Surrogate-model predictions

According to surrogate HSE06, a complex of magnesium on the aluminum site and a Co_i interstitial in α-Al2O3 has a fixed-charge binding energy (q = +2) of 1.7 eV.